Machine-learning estimates (not first-principles results).

We ran ML-r2SCAN meta-GGA on non-crystalline germanium aluminum oxynitride (Ge0.94Al0.06O1.662N0.205) (remark: a learned potential made the glass) and found that its ΔE_f is -1.96 eV atom⁻¹.
We ran ML-r2SCAN meta-GGA on non-crystalline gallium strontium oxynitride (Ga0.84Sr0.16O1.086N0.222) (remark: a learned potential made the glass) and found that its ΔE_f is -2.09 eV atom⁻¹.
When non-crystalline Te0.61S0.17Si0.15As0.07 is calculated with ML-r2SCAN+D3 (remark: a learned potential made the glass), the ΔE_f is -0.06 eV atom⁻¹.
When non-crystalline S0.72Sb0.18Si0.1 is calculated with ML-r2SCAN+D3 (remark: a learned potential made the glass), the ΔE_f is -0.24 eV atom⁻¹.
When amorphous As80Sc13Y7 oxide is calculated with ML-r2SCAN meta-GGA (remark: a learned potential made the glass), the ΔE_f is -2.15 eV atom⁻¹.
When non-crystalline Se0.73Sb0.19Si0.08 is calculated with ML-r2SCAN+D3 (remark: a learned potential made the glass), the ΔE_f is -0.14 eV atom⁻¹.
We ran ML-r2SCAN+D3 on non-crystalline S0.72Ge0.19As0.09 (remark: a learned potential made the glass) and found that its ΔE_f is -0.16 eV atom⁻¹.
When non-crystalline As0.33Se0.31Ge0.26Te0.1 is calculated with ML-r2SCAN+D3 (remark: a learned potential made the glass), the ΔE_f is -0.01 eV atom⁻¹.
When non-crystalline Ta0.91Ca0.09O2.36 is calculated with ML-r2SCAN meta-GGA (remark: a learned potential made the glass), the ΔE_f is -2.87 eV atom⁻¹.
When non-crystalline As0.53Se0.35Ge0.12 is calculated with ML-r2SCAN+D3 (remark: a learned potential made the glass), the ΔE_f is 0.01 eV atom⁻¹.
We ran ML-r2SCAN meta-GGA on non-crystalline silicon tantalum aluminum oxynitride (Si0.53Ta0.25Al0.22O1.673N0.228) (remark: a learned potential made the glass) and found that its ΔE_f is -2.68 eV atom⁻¹.
When non-crystalline Te0.59Sc0.32La0.09O1.79 is calculated with ML-r2SCAN meta-GGA (remark: a learned potential made the glass), the ΔE_f is -2.19 eV atom⁻¹.
We ran ML-r2SCAN meta-GGA on non-crystalline Si0.58La0.23Al0.19O1.79 (remark: a learned potential made the glass) and found that its ΔE_f is -3.16 eV atom⁻¹.
When non-crystalline S0.73Sb0.27 is calculated with ML-r2SCAN+D3 (remark: a learned potential made the glass), the ΔE_f is -0.08 eV atom⁻¹.
When amorphous Si62Mg38 oxynitride with 29% N is calculated with ML-r2SCAN meta-GGA (remark: a learned potential made the glass), the ΔE_f is -2.33 eV atom⁻¹.
We ran ML-r2SCAN meta-GGA on amorphous Si61Y29Ta5Sc5 oxide (remark: a learned potential made the glass) and found that its ΔE_f is -3.20 eV atom⁻¹.